# Learned estimates of DFT results for real and hypothetical materials (not simulated directly)

Calculations on amorphous Hf48Co31Ti14Al7 oxide with ML-r2SCAN+rVV10 (remark: a learned potential made the glass) yield a ρ of 7.46 g cm⁻³.

Calculations on AlGeO3 (P1) with ML-r2SCAN+U yield an effective mass of electrons of 0.84 m_e.

Calculations on Cu3Au(111) on a zinc metatitanate (0001) (ilmenite structure) substrate with ML-r2SCAN+rVV10 with HSE06 band edges yield an n-SBH of 2.17 eV.

With ML-r2SCAN, we obtain for VRu4Pd5 (P4/mmm) a plasma frequency of 5.52 eV.

With ML-r2SCAN, we obtain for Ba7Pt3 (P63mc) an estimated Eg of 0.00 eV.

With ML-r2SCAN, we obtain for the (0001) surface of SrLaScHf2O5 (P6_3mc) a surface energy per unit area of 1.22 J/m2.

With ML-r2SCAN, we obtain for HfIrCuSn (F-43m) a formation energy from the elements of -0.47 eV/atom.

With ML-LDA, we obtain for HfGe (Pnma) an elastic shear modulus of 79 GPa.